crystal, space group, functional, effective mass (holes) [m0]
MgIr2O4, Fd-3m, ML-DFT (r2SCAN), 2.9
Ti3SiO6, #57, ML-r2SCAN+U, 6
sodium strontium cerium sulfide (Na2SrCeS4), #10, ML-r2SCAN+rVV10, 1.8
TlBSe2S, #9, ML-r2SCAN+rVV10, 1.0